README: all listed values are machine-learned estimates of what the stated method would give and should not be cited as calculations or measurements. Some random noise has been added.

Result for Ru(0001) on NbC(001) with F at an areal density of 2.1 nm^-2 between them (remark: this method has passed no lab check, and failed one on pairs that react), ML-predicted r2SCAN+rVV10 level, work of separation: 1.88 J/m².
In this work, the relaxed adhesion energy (work per area to split the interface, minimized over which surface keeps the impurity) for the In(101)/NiSi(011) interface after the addition of 6.0 B atoms per square nanometre (remark: not checked against measurements) at the ML-predicted r2SCAN level is about 0.9 J/m².
With exchange and correlation described by ML-predicted r2SCAN+rVV10, the relaxed work of separation (cost per unit area of detaching the film, with the impurity on the more favourable face) for NiAl(110) on Y-terminated YB$_{2}$(0001) with 9.6 F atoms per square nanometre trapped beneath the film (remark: this method has passed no lab check, and failed one on pairs that react) is 0.43 J/m².
ML-predicted r2SCAN | Sn(100) on C54-type TiSi$_{2}$(001) with Si at a dose of 9.4e14 cm^-2 where the two meet (remark: not checked against measurements) | interfacial work of separation | 0.5 J/m²
Density functional theory with ML-predicted r2SCAN+rVV10 puts the work of separation (relaxed separated slabs minus the joined interface, per unit area, with the impurity on its preferred side) for Os(0001) on Pt-terminated PtCoO$_{2}$(0001) with P at a dose of 4.2e14 cm^-2 where the two meet (remark: this method has passed no lab check, and failed one on pairs that react) at 4.3 J/m².
Density functional theory with ML-predicted r2SCAN+rVV10 puts the relaxed adhesion energy (work per area to split the interface, minimized over which surface keeps the impurity) for the In(101)/Si$_{2}$N$_{2}$O(010) junction incorporating 0.44 ML of N (remark: this method failed its lab check) at about 1.7 J/m².
The ML-predicted r2SCAN+rVV10 result for the relaxed adhesion energy (work per area to split the interface, minimized over which surface keeps the impurity) of AgMg(110) deposited over a sheet density of 3.3e14 F atoms per cm² on TiSi-terminated Ti$_{5}$Si$_{3}$(10-11) (remark: this method has passed no lab check, and failed one on pairs that react) is 1.7 J/m².
The ML-predicted r2SCAN+rVV10 data give the relaxed film-substrate work of separation for a layer of Ta(110) on a substrate of YAlO$_{3}$(100) with a sheet density of 5.3e14 Cl atoms per cm² sandwiched between them (remark: this method failed a lab check: a work of adhesion's change between two substrates) as 0.68 J/m².
For Au(001) on NaCl(001) with 7.7 atoms/nm² of Cl trapped beneath the film (remark: this method failed a lab check: a work of adhesion's change between two substrates), we find the ML-predicted r2SCAN+rVV10 relaxed separation work (lower of the values for leaving the impurity on the film or on the substrate) to be 0.5 J/m².
We report the ML-predicted r2SCAN impurity-modified work of separation for the Ca(001)/WC-terminated W$_{2}$C(110) boundary decorated with 3.3e14 atoms/cm² of O (remark: not checked against measurements) as 2.1 J/m².
In ML-predicted r2SCAN, the relaxed film-substrate work of separation associated with the NiAl(110)/N-terminated ε-TaN-type TaN(11-21) stack with 1.4e15 atoms/cm² of O between the layers (remark: not checked against measurements) is 1.9 J/m².
Modelling Pb(111) bonded to AlPO$_{4}$(10-12) with 1.1e15 O atoms per square centimetre in between (remark: this method failed a lab check: a work of adhesion's change between two substrates) with ML-predicted r2SCAN+rVV10, one finds that the relaxed work of adhesion is 0.2 J/m².
The ML-predicted r2SCAN+rVV10 relaxed work of adhesion for the In(101)/SrO(001) boundary decorated with 1.3e15 H atoms per square centimetre (remark: this method failed a lab check: a work of adhesion's change between two substrates) is about 0.41 J/m².
